* Sn$_2$AlCuP$_4$ in Pc, silver in an interstitial position, under the most favorable growth conditions for the defect: ML-r2SCAN+rVV10 with HSE06 band edges (remark: further charges may be stable) formation energy with Fermi level in mid gap 1.74 eV
* indium vanadate in P2/c, chromium on the indium site, under the most favorable growth conditions for the defect: ML-r2SCAN with HSE06 band edges (remark: further charges may be stable) formation energy with Fermi level in mid gap 0.00 eV
* boron arsenate in P3$_1$21, sulfur on the oxygen site, under the most favorable growth conditions for the defect: ML-r2SCAN with HSE06 band edges (remark: further charges may be stable) formation energy with Fermi level in mid gap 2.84 eV
* SnZn$_2$SiN$_4$ in Pmn2$_1$, manganese on the tin site: an ML model of the study of a defect (r2SCAN, against HSE06's band edges) (remark: further charges may be stable) defect's formation energy in mid-gap, under the growth that favours it 0.99 eV
* barium nickelate in P6$_3$/mmc, barium on the nickel site, under the most favorable growth conditions for the defect: ML-r2SCAN with HSE06 band edges (remark: further charges may be stable) formation energy with Fermi level in mid gap 6.81 eV
* Zn$_4$MgTe$_4$S in Imm2, nickel on the magnesium site, under the most favorable growth conditions for the defect: ML-r2SCAN+rVV10 with HSE06 band edges (remark: further charges may be stable) formation energy with Fermi level in mid gap 0.54 eV
* MgLi$_2$SiS$_4$ in Pmn2$_1$, sodium in an interstitial position: an ML model of the study of a defect (r2SCAN, against HSE06's band edges) (remark: further charges may be stable) defect's formation energy in mid-gap, under the growth that favours it 0.93 eV
* B$_7$AlSb$_8$ in F$\bar{4}$3m, sulfur in an interstitial position, under the most favorable growth conditions for the defect: ML-r2SCAN+rVV10 with HSE06 band edges (remark: further charges may be stable) formation energy with Fermi level in mid gap 3.50 eV
* InAuZr in F$\bar{4}$3m, nickel on the indium site, under the most favorable growth conditions for the defect: ML-r2SCAN with HSE06 band edges (remark: further charges may be stable) formation energy with Fermi level in mid gap 2.76 eV
* germanium telluride in R3m, dysprosium on the germanium site, under the most favorable growth conditions for the defect: ML-r2SCAN+rVV10 with HSE06 band edges (remark: further charges may be stable) formation energy with Fermi level in mid gap 1.11 eV
* InCuSiSe$_4$ in I$\bar{4}$, missing copper atom, under the most favorable growth conditions for the defect: ML-r2SCAN with HSE06 band edges (remark: further charges may be stable) formation energy with Fermi level in mid gap -0.06 eV
* Li3BN2 in P21/c, Mg on Li's site, in the growth that favours it most: ML-r2SCAN with HSE06 band edges (remark: further charges may be stable) formation energy with Fermi level in mid gap 0.23 eV
* YRbS$_2$ in P$\bar{1}$, missing rubidium atom, under the most favorable growth conditions for the defect: ML-r2SCAN+rVV10 with HSE06 band edges (remark: further charges may be stable) formation energy with Fermi level in mid gap 0.02 eV
* InNaTe$_2$ in I4/mcm, nitrogen in an interstitial position: an ML model of the study of a defect (r2SCAN+rVV10, against HSE06's band edges) (remark: further charges may be stable) defect's formation energy in mid-gap, under the growth that favours it 3.54 eV
* Bi$_2$O$_5$S in P$\bar{1}$, nitrogen on the oxygen site, under the most favorable growth conditions for the defect: ML-r2SCAN with HSE06 band edges (remark: further charges may be stable) formation energy with Fermi level in mid gap 2.46 eV
* Zn$_8$O$_7$S in F$\bar{4}$3m, lithium on the zinc site: an ML model of the study of a defect (r2SCAN, against HSE06's band edges) (remark: further charges may be stable) defect's formation energy in mid-gap, under the growth that favours it 0.86 eV
* TiS2 in P-3m1, Mn on Ti's site, in the growth that favours it most: ML-r2SCAN+rVV10 with HSE06 band edges (remark: further charges may be stable) formation energy with Fermi level in mid gap 0.15 eV
* Lu$_6$Ge$_4$O$_{17}$ in P2/c, gold on the germanium site, under the most favorable growth conditions for the defect: ML-r2SCAN with HSE06 band edges (remark: further charges may be stable) formation energy with Fermi level in mid gap 3.29 eV
* AcH$_2$Cl in P$\bar{3}$m1, missing hydrogen atom: an ML model of the study of a defect (r2SCAN+rVV10, against HSE06's band edges) (remark: further charges may be stable) defect's formation energy in mid-gap, under the growth that favours it -0.26 eV
* LaGeP$_3$ in C2/c, missing phosphorus atom, under the most favorable growth conditions for the defect: ML-r2SCAN with HSE06 band edges (remark: further charges may be stable) formation energy with Fermi level in mid gap 1.26 eV
* V$_2$Ti$_3$MgSi$_2$O$_{16}$ in C2/m, hydrogen in an interstitial position: an ML model of the study of a defect (r2SCAN, against HSE06's band edges, with one trapped carrier's self-interaction removed) (remark: further charges may be stable) defect's formation energy in mid-gap, under the growth that favours it -0.61 eV
* perovskite yttrium scandate, magnesium on the scandium site, under the most favorable growth conditions for the defect: ML-r2SCAN with HSE06 band edges (remark: further charges may be stable) formation energy with Fermi level in mid gap -0.77 eV
* Sn$_2$HfS$_6$ in P$\bar{3}$1m, nitrogen on the hafnium site: an ML model of the study of a defect (r2SCAN+rVV10, against HSE06's band edges, with one trapped carrier's self-interaction removed) (remark: further charges may be stable) defect's formation energy in mid-gap, under the growth that favours it 3.45 eV
* HfTiO4 in I41/a, Al on Hf's site, in the growth that favours it most: ML-r2SCAN with HSE06 band edges (remark: further charges may be stable) formation energy with Fermi level in mid gap 1.11 eV
* InSc$_3$Te$_6$ in R3, scandium self-interstitial, under the most favorable growth conditions for the defect: ML-r2SCAN with HSE06 band edges (remark: further charges may be stable) formation energy with Fermi level in mid gap 0.47 eV
* CuErS$_2$ in Pnma, magnesium on the copper site, under the most favorable growth conditions for the defect: ML-r2SCAN with HSE06 band edges (remark: further charges may be stable) formation energy with Fermi level in mid gap 1.13 eV
* Nb2Pd3S8 in Pbam, S on Nb's site, in the growth that favours it most: ML-r2SCAN with HSE06 band edges (remark: further charges may be stable) formation energy with Fermi level in mid gap 2.07 eV
* ZrInCuSe$_3$ in Cmcm, chromium on the zirconium site, under the most favorable growth conditions for the defect: ML-r2SCAN with HSE06 band edges (remark: further charges may be stable) formation energy with Fermi level in mid gap 0.46 eV
* K$_3$BAs$_2$ in C2/c, bismuth on the arsenic site, under the most favorable growth conditions for the defect: ML-r2SCAN+rVV10 with HSE06 band edges (remark: further charges may be stable) formation energy with Fermi level in mid gap 0.77 eV
* Ni2NBr in I41/amd, O on N's site, in the growth that favours it most: ML-r2SCAN with HSE06 band edges (remark: further charges may be stable) formation energy with Fermi level in mid gap 0.69 eV
* lanthanum disulfide in C2/m, hydrogen in an interstitial position: an ML model of the study of a defect (r2SCAN, against HSE06's band edges) (remark: further charges may be stable) defect's formation energy in mid-gap, under the growth that favours it 1.30 eV
* La2Zr2SiO9 in C2/m, Zr vacancy, in the growth that favours it most: ML-r2SCAN with HSE06 band edges (remark: further charges may be stable) formation energy with Fermi level in mid gap 2.73 eV